Estimates, from a fitted model

For each compound: ML-estimated band-gap energy [eV]; ML-estimated θ_D [kelvin]; ML-estimated formation enthalpy [eV per atom]
Li2TePbO6 (#146): 2.86 406 -1.52
Ag2TlPS4: 2.39 176 -0.34
Tl0.8GaCu0.2Hg2Se4: 1.25 152 -0.39
SrTeF: 1.37 233 -2.69
GaLi5S4: 3.92 417 -1.40
BiGaY4Se9 (#41): 1.47 232 -1.56
SnC (tin carbide): 1.62 465 0.49
Li2S2O7: 8.19 399 -1.88
BiCuClO2: 1.67 245 -1.13
LiPCl6·I2O: 2.40 140 -0.87
Zn3Al2Se6: 3.16 259 -0.98
PbTe0.588P0.012Se0.35S0.05: 0.31 168 -0.40
KHgAs0.95B0.05: 0.24 162 -0.37
LaPS2O8: 6.92 369 -2.33
GaEu2LaSe5: 1.82 211 -1.87
CsPbI1.36Br1.64: 2.16 111 -1.27
Ba2NbAlO6: 3.85 518 -3.32
F2: 6.13 157 -0.22
CaAl4Fe2O10: 2.54 729 -2.93
Eu0.8Zn0.2ZrS3: 1.38 292 -1.99
PdEu2Rb2Cl8: 2.14 170 -2.22
SrBi2O4: 3.06 201 -1.82
Ca2LiBr5: 6.38 181 -2.23
TlPbI2.38Br0.62: 2.30 103 -0.71